Estimates for ideal, clean interfaces

When Pm-3n Mo3Ge(110) on P3121 GeO2(01-11) is calculated with ML-estimated r²SCAN+rVV10 (remark: this method failed a lab check: work of separation), the work of separation is 3.1 J/m².